Read every value below as a machine-learned estimate of what the stated method would give, not as a calculation or measurement. Some random noise has been added.

Estimated binding energy E_b (energy released on pairing) for neutral defects for interstitial Hf next to interstitial Ru in HfSiO4 (I41/amd) (ML-DFT-HSE06): 1.79 eV.
Property: best-site segregation energy (interface minus semiconductor interior); system: an extra Cr atom between lattice sites at the Cr3Si/Si (110) interface (remark: an idealized interface); ML-DFT-r2SCAN value: -2.4 eV.
This section concerns a defect pair of H replacing O and the Au interstitial in rutile SnO$_{2}$ (P4$_{2}$/mnm), whose binding energy (neutral pair from neutral constituents, energy cost of separating the pair) in ML-DFT-HSE06 is about 2.0 eV.
Based on ML-DFT-HSE06, the trapping energy (energy released when the neutral cluster binds one more neutral interstitial) for a vacancy decorated with three Al on adjacent substitutional sites in α-Ge after capturing an extra Mo atom between lattice sites is estimated at 2.0 eV.
As for the $\mathrm{S_{O}}$-$\mathrm{Se_{O}}$ associate in rock-salt magnesium monoxide, the binding energy E$_{b}$ for neutral defects (positive if bound) with ML-DFT-HSE06 comes out at -0.4 eV.
Our ML-DFT-r2SCAN estimate of the relaxed work of separation for an interface holding 2.5 atoms/nm² of Cr between Cu (111) and tugarinovite-structured MoO2 (010) (remark: not checked against measurements) is 1.1 J m-2.
Question: For interstitial B next to interstitial Li in wurtzite ZnO (P63mc), what is the pairing energy (neutral pair from neutral constituents, positive if bound) in ML-DFT-HSE06? Answer: 0.5 eV.
The ML-r2SCAN+rVV10 functional places the relaxed separation energy per unit area for an interface holding 0.80 ML of Si between Y (0001) and HfO2 (210) (polar orthorhombic hafnia type) (remark: this method failed a lab check: a work of adhesion's change between two substrates) at 2.4 J m-2.
In the ML-DFT-r2SCAN description of As occupying one Si site at the interface of Co on Si (001) (remark: an idealized interface), the best-site segregation energy is -0.5 eV.
For one Al atom in an interstitial position in the interfacial region of YPb2/Si (111) (remark: an idealized interface), the interfacial dopant segregation energy at the ML-DFT-r2SCAN level of theory is -2.3 eV.
For the WGe2/Ge (111) interface with F at an interstitial site (remark: an idealized interface), the ML-DFT-r2SCAN interfacial segregation energy (energy at the preferred interface site, taking the semiconductor interior as zero) is about -0.5 eV.
Estimated interfacial work of separation (both surfaces relaxed, impurity retained by the one that binds it more strongly) for Au (111) deposited over 1/4 ML of O on X2 oxyorthosilicate-structured Y2SiO5 (-111) (remark: not checked against measurements) (ML-DFT-r2SCAN): about 1.0 J m-2.
If you need the work of adhesion (energy per area to part the interface into relaxed surfaces, leaving the impurity where the energy is lower) for the Mo (110)/Ti-terminated tetragonal perovskite-structured PbTiO3 (100) junction incorporating 6.1 Cl atoms per square nanometre (remark: this method failed a lab check: a work of adhesion's change between two substrates), ML-r2SCAN+rVV10 gives about 0.5 J m-2.
What does ML-DFT-HSE06 give for the binding energy (positive if they attract) (between neutral defects) of Pd on C's site next to Sr on C's site in C (Fd-3m)? 2.0 eV.
For the TiN (001)/fluorite-structured ThO2 (111) boundary decorated with Cl impurities at 1.1e15 cm⁻² (remark: not checked against measurements), ML-DFT-r2SCAN gives the work of separation (relaxed separated slabs minus the joined interface, per unit area, with the impurity on its preferred side) as about 0.3 J m-2.
Using ML-DFT-HSE06, we find that the binding energy (energy released on pairing) for neutral pair from neutral constituents for In on Ge's site next to interstitial H in diamond-cubic Ge (Fd-3m) is 1.37 eV.
The ML-DFT-HSE06 prediction for the association energy for neutral defects (positive if bound) of the complex formed by Pt on a lattice site and Ta on a lattice site (Pt_{Si}–Ta_{Si}) in silicon-I is 1.7 eV.
[ML-DFT-HSE06] The incremental binding energy (separate cluster and interstitial minus the combined complex, all neutral) for germanium (Ge) containing an interstitial Li atom attached to a vacancy with two In on neighbouring lattice sites is 1.00 eV.
